- GaAs0.1875P0.8125/Si0.96875Sn0.03125 on GaP(110): ML-HSE06 + SOC (remark: this method failed a lab check) conduction band offset (Si0.96875Sn0.03125 relative to GaAs0.1875P0.8125) -0.61 eV
- Sc3MoN4 (001) (space group C2/m): ML-r2SCAN DFT-r2SCAN adsorption energy of atomic nitrogen -0.23 eV
- CePbAgS3 (space group R3m): ML-HSEsol (remark: without LO-TO splitting) highest phonon wavenumber at q = 0 (without LO–TO splitting) 282 cm⁻¹
- ZnTe, Zn vacancy (V_Zn) diffusion, ion charge: 2, path: the easiest: ML-r²SCAN+rVV10 on a learned potential's paths migration energy ΔEm 1.27 eV